Predictions of a model fitted to DFT for materials that may not exist (not first-principles results):

formula	symmetry	functional	result
CoScY2O6	R3, No. 146	ML-HSE06	optical dielectric constant 4.47
GaInZnSe3Te	P1, No. 1	ML-HSE06	optical dielectric constant 6.95
Ba4N2S	P-3, No. 147	ML-HSE06	optical dielectric constant 5.88
SnSr3O	Pnma, No. 62	ML-r²SCAN and r²SCAN+rVV10	optical dielectric constant 12.3
Ca3SeO2	P-3m1, No. 164	ML-r²SCAN and r²SCAN+rVV10	optical dielectric constant 4.26
V2Nb2ZrBa3O14	P2_1/c, No. 14	ML-r2SCAN	r2SCAN electronic dielectric constant 5.60
CuMg14SrO16	P4/mmm, No. 123	ML-r2SCAN	optical dielectric constant 3.46
CuGaVAlN4	Pm, No. 6	ML-r2SCAN	optical dielectric constant 9.6
Be2LiNa3H8	P-3m1, No. 164	ML-r2SCAN	optical dielectric constant 2.77
V2Sr6O11	P1, No. 1	ML-HSE06	optical dielectric constant 3.47
Cs8Fe2O7	P21/c	ML-HSE06	optical dielectric constant 3.32
CrNb4V2SiO20	Pm	ML-HSE06	optical dielectric constant 4.38
ZrSm2PbO7	Pmm2, No. 25	ML-HSE06	optical dielectric constant 4.42
CrAlF6	P-31c, No. 163	ML-r²SCAN+U and HSE06	optical dielectric constant 2.21
Rb2TiTe2Se	C2/c	ML-r2SCAN	r2SCAN electronic dielectric constant 5.74
Ga2Te3	Cc, No. 9	ML-HSE06	optical dielectric constant 9.1